Cr2Bi2AsIrBr18 (C2/m)
functional: ML-r2SCAN+U+rVV10 shifted to the HSE06 gap
refractive index at long wavelengths: 2.38